Estimates, from a fitted model

For each compound: ML-estimated band gap E_g [eV]; ML-estimated thermal conductivity κ [W m⁻¹ K⁻¹]; ML-estimated isotropic shear modulus [GPa]
As0.46Sb1.54Se2.84S0.16: 1.2 0.66 14
Na0.1Li1.9EuGeS4 [I-42m]: 2.5 1.9 24
Mn0.6Mg0.4Se: 2.7 2.5 27
Yb0.5Y1.5S3: 2.0 1.8 33
GaGe0.7Si0.3Te: 1.1 4.8 22
Pt2ReZr3Cl24: 1.8 1.2 7.0
MnCd3O4: 2.0 5.0 50
ordered PbI0.8Cl1.2: 3.4 0.49 10